* K2AgO(NO3) (space group P-1): ML-r2SCAN formation energy per atom -0.92 eV atom⁻¹
* Ra2P2S6 (space group P31m), (2-1-13) surface, from the bulk band edges: ML-r2SCAN+rVV10 E_vac − E_VBM 5.61 eV
* SiO2-GeO2-Y2O3 glass (35.4 mol% GeO2 and 4.2 mol% Y2O3, balance SiO2): ML-r2SCAN (remark: a learned potential made the glass) static relative permittivity ε_r 5.27
* CdGaAsSe (space group P3m1), Se vacancy migration, ion charge: -2, path: the easiest: ML-r2SCAN+rVV10 on a learned potential's paths migration barrier E_m 1.38 eV
* Ca2NiCoO6 (space group I4/m): ML-r2SCAN+U shear modulus μ 71 GPa
* La5Al2Sn3Ge5 (space group P-3): ML-r2SCAN+rVV10 compression modulus 65 GPa
* BaMg3GeN4 (space group P-1), neutral N vacancy (V_N), N-rich: ML-r2SCAN E_f 2.98 eV
* Pt2Ga3 deposited on GaAs(110): ML-r2SCAN with HSE06 band edges (remark: this method failed a lab check) n-SBH 0.77 eV